ML estimates for real and hypothetical materials (not first-principles results).

| Compound | Space group | Case | Method | Adsorption energy ΔE_H calculated with the BEEF-vdW functional [eV] |
|---|---|---|---|---|
| V2Sn3Ga3 | Immm | (001) surface | ML-BEEF-vdW, on RPBE's structures | 0.2 |